Estimated by a model fitted to DFT

## monoclinic HfO2, nearest-neighbour pair of a single Te atom replacing O and Ni at a site normally held by Hf
surrogate HSE06 results
remark: shallow levels aren't counted
(0/-2) level measured from the valence band maximum: 2.77 eV

## diamond cubic Si (Fd-3m), Ge substituting for Si paired with Mg substituting for Si
estimated HSE06 results
binding energy (positive if they attract) (Ge_Si(0) + Mg_Si(+1) → Ge_Si–Mg_Si(+1)): 0.29 eV

## molybdenite (MoS2) (P63/mmc), Be on Mo's site next to F on S's site
ML-predicted HSE06 results
neutral complex dissociation energy: 1.88 eV

## 3C-SiC, N in place of one C atom next to Pd substituting for Si
ML-HSE06 results
remark: shallow levels aren't counted
thermodynamic 0/-1 level above the valence band: 1.32 eV

## MgO (Fm-3m), Sn migration by the interstitial mechanism, rock-salt, charge 0
surrogate r2SCAN results
migration enthalpy: 0.69 eV

## cubic BN, complex of Na replacing a B atom and a K_i interstitial
surrogate HSE06 results
binding energy when E_F lies at the valence band's top: 0.77 eV

## wurtzite GaN, In on the Ga sublattice with Mo occupying one Ga site as its nearest neighbour
surrogate HSE06 results
neutral-state association energy: 0.05 eV

## tetragonal ZrO2, interstitial Fe [0]
ML-estimated r2SCAN results
kinetic barrier to long-range diffusion: 1.6 eV